# Estimates from a network trained on simulations for materials that may not exist (not first-principles results)

When MgZn3Te4 (space group I-42m) is calculated with ML-r2SCAN, quasi-harmonic to first order, the r2SCAN-calculated average linear thermal expansivity at T = 300 K is 8.0 ppm/K.

When Sn3AsN3 (space group R-3) is calculated with ML-r2SCAN, the optical dielectric constant calculated with r2SCAN is 9.5.

We ran ML-r2SCAN+rVV10 with HSE06 band edges on a cubic LaSb (100) contact on trigonal CaCd2P2 (10-11), coincidence cell 3 (remark: this method failed a lab check) and found that its barrier height ΦBn is 1.01 eV.

We ran ML-r2SCAN on NbZrB2 (space group Pmc21) and found that its heat of formation is -0.82 eV/atom.

When the (110) surface of CaCo4Ge2 (space group P42/mnm) is calculated with ML-r2SCAN, the surface energy γ is 1.42 J m⁻².

We ran an ML model of the study of a defect (r2SCAN+rVV10, against HSE06's band edges) on a B(C) center in SiC (space group P63mc) (remark: further charges may be stable) and found that its E_f(defect) at EF = (EV + EC)/2 for the most favorable chemical potentials is 1.44 eV.

When Ba6Si2O9S (space group Fm-3m) is calculated with ML-r2SCAN, the me* is 0.88 mₑ.

When Fr4MnAs2S8 (space group P-1) is calculated with ML-r2SCAN+rVV10, the incompressibility is 18.0 GPa.

When an InAs0.625Sb0.375/In0.25Ga0.75As heterostructure, coherently strained to (001)-oriented InP is calculated with ML-HSE06+SOC (remark: this method failed a lab check), the valence band step from In0.25Ga0.75As to InAs0.625Sb0.375 is 0.53 eV.

When the InGaAs2 (110)–YGa2 interface is calculated with ML-r2SCAN, the interfacial energy is 0.30 J m⁻².

When Ac2SnCl2 (space group P-3m1) is calculated with ML-r2SCAN+rVV10, the effective mass of a hole (m*h) is 1.39 mₑ.

When the Zn6Al2O(119) surface (space group C2/m) is calculated with ML-r2SCAN, the work function is 4.24 eV.

When CoZr2Au (space group P4/mmm) is calculated with ML-r2SCAN, the bare plasma frequency ωpl is 4.06 eV.

When the Sr3Pd4In4(110) surface (space group I-43m) is calculated with ML-r2SCAN, the surface energy γ is 0.86 J m⁻².

When Al3Zn3Sn3P5N4 (space group I-42d) (temperature: 300) is calculated with ML-r2SCAN+rVV10, the κL (avg., isotopically pure, 300 K, r2SCAN-BTE) is 25.4 W/m-K.

We ran ML-HSE06 on NiV2O6 (space group Amm2) and found that its estimated energy band gap is 3.12 eV.

When a Zn0.8125Mg0.1875Se0.0625Te0.9375/MgS0.25Se0.75 heterostructure, coherently strained to (001)-oriented ZnTe is calculated with ML-HSE06+SOC (remark: this method failed a lab check), the conduction band step from Zn0.8125Mg0.1875Se0.0625Te0.9375 to MgS0.25Se0.75 is -0.20 eV.

When the CsTa2WS6(0001) surface (space group P63/mcm) is calculated with ML-r2SCAN, the work function is 1.65 eV.

We ran ML-r2SCAN+rVV10 on Zn16Hg8Se3S21 (space group P31) and found that its κL (avg., isotopically pure, 300 K, r2SCAN-BTE) is 1.35 W/m-K.

We ran ML-r2SCAN on Mg2CuSi (space group P63/mmc) and found that its estimated energy band gap is 0.00 eV.

When dilute-limit Ir incorporation in Ge (space group P63/mmc) is calculated with ML-r2SCAN+rVV10, the impurity solution energy relative to its pure element is 0.55 eV.

We ran ML-r2SCAN+rVV10 on amorphous Zn0.65Ge0.16W0.15In0.04O1.48 (remark: a learned potential made the glass) and found that its E-modulus is 76 GPa.

We ran ML-PBE0 on Ra2ZnPuO6 (space group Pmc21) and found that its static relative permittivity is 19.3.

We ran ML-r2SCAN+rVV10 with HSE06 band edges on the ilmenite-type CaSnO3 (10-14)/rock-salt MgO (100) heterointerface and found that its valence band step from MgO to CaSnO3 is -0.67 eV.

When a D03 Fe3Si (110) contact on cubic ZnS (110) is calculated with ML-r2SCAN+rVV10 with HSE06 band edges (remark: this method failed a lab check), the barrier height ΦBn is 0.96 eV.

We ran ML-r2SCAN with HSE06 band edges on an O(Bi) center in Bi(IO3)3 (space group P21/c) (remark: further charges may be stable) and found that its charge-state transition level (0/1-) referenced to the VBM is 1.49 eV.

We ran ML-r2SCAN on Fr4RbF5 (space group I4) and found that its heat of formation is -2.76 eV/atom.

We ran ML-HSE06 on NaZnO2 (space group P-1) and found that its heat of formation is -1.24 eV/atom.

When AgBe2GaSe4 (space group I-42m) is calculated with ML-r2SCAN+rVV10, the κL (avg., isotopically pure, 300 K, r2SCAN-BTE) is 6.1 W/m-K.

We ran ML-HSE06+SOC on a GaAs0.875P0.125/Ge heterostructure, coherently strained to (110)-oriented AlAs0.125P0.875 (remark: this method failed a lab check) and found that its valence band step from Ge to GaAs0.875P0.125 is -0.71 eV.

When the (010) surface of MgAl2GeP4 (space group Pc) is calculated with ML-r2SCAN+rVV10, the surface energy γ is 0.94 J m⁻².

When Pb2P2O7 (space group P-1) is calculated with ML-HSE06, the estimated energy band gap is 5.17 eV.